ML estimates for real and hypothetical materials (not simulated directly):

compound & space group & system & functional & remark & result \\
\hline
crystalline W3AlC4 deposited on Al2O3, interfacial oxygen 2 nm⁻² & - & - & ML-r²SCAN & a learned potential made the glass & unrelaxed work of separation 2.23 J/m2 \\
Pnma MgB4(100) on R-3m Sb2Te3(0001) & - & - & ML-r2SCAN+rVV10 with HSE06 band edges & - & VBO (film relative to the substrate) 1.12 eV \\
Hf & P63/mmc & dilute Al solute & ML-r²SCAN & - & heat of solution with respect to the pure elemental solute -0.63 eV \\
KSmP4O12 & C2/c & - & ML-r²SCAN & - & static relative permittivity 6.6 \\